# Predictions of a model fitted to DFT for known or invented materials (not first-principles results)

[ML-r2SCAN+rVV10] Y2Er2SO (space group Cm, monoclinic): energy of formation = -1.81 eV/atom
[ML-r²SCAN] CoNi (space group P4/nmm): energy of formation = 0.01 eV/atom
[ML-r²SCAN] AlZn5CdI12Br (space group Cmcm, orthorhombic): energy of formation = -0.69 eV/atom
[ML-r²SCAN] MoOsPd4 (space group Cm, monoclinic): energy of formation = 0.01 eV/atom